Ba8Nb6Ni4Si2Th [P4mm, #99]
functional: ML-DFT-r2SCAN
width of hyperbolic range: 0.000 eV

CeS3Al2 [P6/mmm]
functional: ML-DFT-r2SCAN
width of hyperbolic range: 0.179 eV

Al5HfPd6 [C222, #21]
functional: ML-DFT-r2SCAN
width of hyperbolic range: 0.000 eV

AlCu3La2Pd4 [P-4m2, #115]
functional: ML-DFT-r2SCAN
width of hyperbolic range: 0.000 eV

GdIrN [P4/nmm, #129]
functional: ML-DFT-r2SCAN
width of hyperbolic range: 0.175 eV

Au5Co2Nb3P4Pd14 [P-6m2, #187]
functional: ML-DFT-r2SCAN
width of hyperbolic range: 0.000 eV

Ba2AlGe2 [C2/m]
functional: ML-DFT-r2SCAN
width of hyperbolic range: 0.000 eV

Ni2Se2TaTe [P21/m, #11]
functional: ML-r²SCAN+rVV10
width of hyperbolic range: 0.002 eV